# Values estimated by a neural network (not first-principles results)

With ML-hybrid DFT (HSE06), we obtain for a substitutional vanadium impurity at the Sn site in tetragonal Tl$_2$BeSnSe$_4$ (space group I$\bar{4}$) (remark: further charges may be stable) a transition level above valence band (0/-1) of 0.3 eV.

With ML-r2SCAN with HSE06 band edges, we obtain for a substitutional Pr impurity at the La site (Pr$_{\mathrm{La}}$) in monoclinic SrLa$_4$O$_7$ (space group C2/c) (remark: further charges may be stable; 4f levels left out) a transition level above valence band (0/-1) of 4.8 eV.

With ML-hybrid DFT (HSE06), we obtain for a substitutional N impurity at the S site (N$_{\mathrm{S}}$) in trigonal lithium hexathiohypodiphosphate (Li$_4$P$_2$S$_6$) (space group P$\bar{3}$m1) (remark: further charges may be stable) a transition level above valence band (0/-1) of 0.6 eV.

With ML-r2SCAN+rVV10 with HSE06 band edges, we obtain for a substitutional N impurity at the Se site (N$_{\mathrm{Se}}$) in tetragonal ordered AgIn$_{0.5}$Al$_{0.5}$Se$_2$ (space group I$\bar{4}$) (remark: further charges may be stable) a transition level above valence band (0/-1) of 0.3 eV.

Calculations on a substitutional Cr impurity at the Sc site (Cr$_{\mathrm{Sc}}$) in orthorhombic BaCuScTe$_2$Se (space group Cmcm) with ML-r2SCAN+rVV10 with HSE06 band edges (remark: further charges may be stable) yield a transition level above valence band (0/-1) of 0.7 eV.

Calculations on a substitutional I impurity at the O site (I$_{\mathrm{O}}$) in triclinic Cu$_6$P$_4$O$_9$ (space group P1) with ML-r2SCAN with HSE06 band edges (remark: further charges may be stable) yield a transition level above valence band (0/-1) of 1.0 eV.

With ML-r2SCAN with HSE06 band edges, we obtain for N on the In site (N$_{\mathrm{In}}$) in cubic ordered In$_{0.75}$Al$_{0.25}$N (space group P$\bar{4}$3m) (remark: further charges may be stable) a transition level above valence band (0/-1) of 1.8 eV.

Calculations on a substitutional Li impurity at the Zn site (Li$_{\mathrm{Zn}}$) in rhombohedral ZnAlAsS (space group R3m) with ML-r2SCAN+rVV10 with HSE06 band edges (remark: further charges may be stable) yield a transition level above valence band (0/-1) of 0.3 eV.

Calculations on the H interstitial (H$_{\mathrm{i}}$) in tetragonal strontium tungstate (SrWO$_4$) (space group P4/nbm) with ML-DD-RSH-CAM (remark: further charges may be stable) yield a transition level above valence band (0/-1) of 6.0 eV.

Calculations on a substitutional Nb impurity at the Zr site (Nb$_{\mathrm{Zr}}$) in monoclinic Zr$_3$Mn$_2$Se$_8$ (space group C2/m) with ML-DD-RSH-CAM (remark: further charges may be stable) yield a transition level above valence band (0/-1) of 1.1 eV.

With ML-hybrid DFT (HSE06), we obtain for Mg on Al's site in Al4Sb3As (space group P-43m) (remark: further charges may be stable) a transition level above valence band (0/-1) of 0.1 eV.

With ML-r2SCAN+rVV10 with HSE06 band edges, we obtain for a vacancy on the Ta sublattice (V$_{\mathrm{Ta}}$) in cubic In$_3$TaTe$_4$ (space group I$\bar{4}$3m) (remark: further charges may be stable) a transition level above valence band (0/-1) of 0.5 eV.

Calculations on a substitutional Er impurity at the Pu site (Er$_{\mathrm{Pu}}$) in monoclinic PuMg$_3$Ge$_5$N$_{10}$ (space group C2/m) with ML-r2SCAN with HSE06 band edges (remark: further charges may be stable; 4f levels left out) yield a transition level above valence band (0/-1) of 0.7 eV.

With ML-r2SCAN with HSE06 band edges, we obtain for a substitutional Al impurity at the Hf site (Al$_{\mathrm{Hf}}$) in triclinic ordered SrHf$_{0.75}$Zr$_{0.25}$O$_3$ (space group P$\bar{1}$) (remark: further charges may be stable) a transition level above valence band (0/-1) of 1.1 eV.

Calculations on Ag vacancy in AgInZrS4 (space group Imma) with ML-r2SCAN with HSE06 band edges (remark: further charges may be stable) yield a transition level above valence band (0/-1) of 0.0 eV.

Calculations on Si on Al's site in ZnAl2Te4 (space group I-4) with ML-DD-RSH-CAM (remark: further charges may be stable) yield a transition level above valence band (0/-1) of 2.0 eV.

Calculations on a substitutional C impurity at the As site (C$_{\mathrm{As}}$) in cubic ordered GaSb$_{0.125}$As$_{0.875}$ (space group F$\bar{4}$3m) with ML-hybrid DFT (HSE06) (remark: further charges may be stable) yield a transition level above valence band (0/-1) of 0.0 eV.

Calculations on a substitutional N impurity at the O site (N$_{\mathrm{O}}$) in rhombohedral Bi$_{12}$HfO$_{20}$ (space group R3) with ML-r2SCAN with HSE06 band edges (remark: further charges may be stable) yield a transition level above valence band (0/-1) of 1.1 eV.

With ML-hybrid DFT (HSE06), we obtain for a vacancy on the F sublattice (V$_{\mathrm{F}}$) in triclinic C$_4$H$_2$ClF$_6$N$_3$O (space group P$\bar{1}$) (remark: further charges may be stable) a transition level above valence band (0/-1) of 3.3 eV.

Calculations on a Sb self-interstitial (Sb$_{\mathrm{i}}$) in orthorhombic K$_6$LaCu$_6$Sb$_5$ (space group I222) with ML-r2SCAN+rVV10 with HSE06 band edges (remark: further charges may be stable) yield a transition level above valence band (0/-1) of 0.6 eV.

With ML-r2SCAN with HSE06 band edges, we obtain for a substitutional K impurity at the Ba site (K$_{\mathrm{Ba}}$) in hexagonal Ba$_3$(BO$_3$)As (space group P6$_3$/mmc) (remark: further charges may be stable) a transition level above valence band (0/-1) of 0.2 eV.

With ML-hybrid DFT (HSE06), we obtain for a substitutional Mg impurity at the Al site (Mg$_{\mathrm{Al}}$) in cubic ordered Ga$_{0.875}$Al$_{0.125}$Sb (space group F$\bar{4}$3m) (remark: further charges may be stable) a transition level above valence band (0/-1) of 0.0 eV.

Calculations on a substitutional Zn impurity at the Cl site (Zn$_{\mathrm{Cl}}$) in monoclinic AgBi$_2$S$_3$Cl (space group P2$_1$/m) with ML-hybrid DFT (HSE06) (remark: further charges may be stable) yield a transition level above valence band (0/-1) of 1.0 eV.

With ML-hybrid DFT (HSE06), we obtain for a substitutional N impurity at the O site (N$_{\mathrm{O}}$) in pectolite (NaCa$_2$Si$_3$O$_8$(OH)) (remark: further charges may be stable) a transition level above valence band (0/-1) of 2.7 eV.

Calculations on a substitutional Fe impurity at the Ga site (Fe$_{\mathrm{Ga}}$) in cubic ordered In$_{0.125}$Ga$_{0.875}$As (space group F$\bar{4}$3m) with ML-hybrid DFT (HSE06) (remark: further charges may be stable) yield a transition level above valence band (0/-1) of 0.4 eV.

Calculations on a substitutional Sb impurity at the Te site (Sb$_{\mathrm{Te}}$) in monoclinic Ge$_2$TeS$_6$ (space group P2$_1$) with ML-r2SCAN with HSE06 band edges (remark: further charges may be stable) yield a transition level above valence band (0/-1) of 1.2 eV.

With ML-r2SCAN with HSE06 band edges, we obtain for Sn vacancy in Zn3Sn3P4 (space group P1) (remark: further charges may be stable) a transition level above valence band (0/-1) of 0.2 eV.

With ML-hybrid DFT (HSE06), we obtain for N on Te's site in Nb2PTe10 (space group P21212) (remark: further charges may be stable) a transition level above valence band (0/-1) of 0.3 eV.

Calculations on a substitutional S impurity at the F site (S$_{\mathrm{F}}$) in rhombohedral lithium hexafluoroarsenate (LiAsF$_6$) (space group R$\bar{3}$) with ML-hybrid DFT (HSE06) (remark: further charges may be stable) yield a transition level above valence band (0/-1) of 6.1 eV.

Calculations on N on O's site in Er2Te5O13 (space group P-1) with ML-r2SCAN with HSE06 band edges (remark: further charges may be stable; 4f levels left out) yield a transition level above valence band (0/-1) of 1.2 eV.

With ML-DD-RSH-CAM, we obtain for interstitial H in NaTlO (space group C2/m) (remark: further charges may be stable) a transition level above valence band (0/-1) of 2.4 eV.

Calculations on a vacancy on the Na sublattice (V$_{\mathrm{Na}}$) in orthorhombic NaTa$_3$O$_8$ (space group Cmcm) with ML-r2SCAN with HSE06 band edges (remark: further charges may be stable) yield a transition level above valence band (0/-1) of 1.0 eV.